Surrogate-model predictions

Compound  Method  Remark  Work of separation [J/m²]
Ca2V2O7(001) covered by ScAl3(110)  surrogate r²SCAN+rVV10  this method failed a lab check: work of separation  1.58
P4/mmm MnAl(201) on R-3m Bi2Te3(0001)  surrogate r²SCAN+rVV10  this method failed a lab check: work of separation  1.2
RbCl(100) covered by SrSi6N8(100)  surrogate r²SCAN+rVV10  -  0.85
InI(111) covered by Ti2AlN(0001)  surrogate r²SCAN+rVV10  this method failed a lab check: work of separation  1.82
BaBr2(001) covered by hexagonal BN(0001)  surrogate r²SCAN+rVV10  -  0.32
Tl(0001) on top of Sc2O3(110)  surrogate r²SCAN+rVV10  this method failed a lab check: a work of adhesion's change between two substrates  0.58
Bi(0001) on PtCoO2(01−12) (delafossite structure)  surrogate r²SCAN+rVV10  this method has passed no lab check, and failed one on pairs that react  0.88
KDyS2(10-14) covered by HfS3(001)  surrogate r²SCAN+rVV10  -  0.34
In(001) covered by Ag(111)  surrogate r²SCAN+rVV10  -  1.56
BaPbO3(001) covered by Mo3Si(110)  surrogate r²SCAN+rVV10  this method failed a lab check: work of separation  4.31
Li2PdO2(011) covered by CoAl(111)  surrogate r²SCAN+rVV10  this method failed a lab check: work of separation  1.56
Cu15Si4(100) covered by NdTe(100)  surrogate r²SCAN+rVV10  -  1.66
Pm-3m HoRh(100) on I-42m Zr3GeO8(001)  surrogate r²SCAN+rVV10  this method failed a lab check: work of separation  3.06
K(110) on top of CeO2(110)  surrogate r²SCAN+rVV10  this method failed a lab check: a work of adhesion's change between two substrates  0.95
Pt(110) covered by PdCoO2(0001)  surrogate r²SCAN+rVV10  -  4.29
Re(10-10) covered by PtSb(10-10)  surrogate r²SCAN+rVV10  -  2.88
ZnSiO3(110) covered by Ag3AsS4(110)  surrogate r²SCAN+rVV10  -  0.37
V5Si3(100) covered by TiAl3(101)  surrogate r²SCAN+rVV10  -  3.63
P63/mmc Os(0001) on R-3m Sr2NI(10-14)  surrogate r²SCAN+rVV10  this method failed a lab check: work of separation  0.95
InAs(110) covered by Cu2GeTe3(010)  surrogate r²SCAN+rVV10  this method failed a lab check: work of separation  1.01
FeNi(101) covered by TaGe2(10-10)  surrogate r²SCAN+rVV10  -  3.23
I41/amd Sn(100) on Fd-3m NdMg2(111)  surrogate r²SCAN+rVV10  -  2.08
C2/m Nb2Se(001) on Pm-3m ThRh3(110)  surrogate r²SCAN+rVV10  -  2.66
ErAuSn(110) covered by As(0001)  surrogate r²SCAN+rVV10  this method failed a lab check: work of separation  1.25
Fm-3m PaN(111) on R-3m KLaS2(10-14)  surrogate r²SCAN+rVV10  this method failed a lab check: work of separation  1.23
F-43m BeS(111)B on P-3m1 MgBr2(0001)  surrogate r²SCAN+rVV10  -  0.29
I-43d Sc4C3(100) on I4/mmm SrO2(001)  surrogate r²SCAN+rVV10  -  2.68
Ba4As2O(001) covered by VTc(110)  surrogate r²SCAN+rVV10  this method failed a lab check: work of separation  1.53
P63/mmc Tb(10-10) on P63/mmc Al5C3N(0001)  surrogate r²SCAN+rVV10  this method failed a lab check: work of separation  1.94
Fddd TiSi2(010) on P4/nmm PbClF(001)  surrogate r²SCAN+rVV10  this method failed a lab check: work of separation  0.57
LaOF(100) covered by YAg(110)  surrogate r²SCAN+rVV10  this method failed a lab check: work of separation  1.18
cubic GeTe(111) covered by InP(111)B  surrogate r²SCAN+rVV10  -  1.07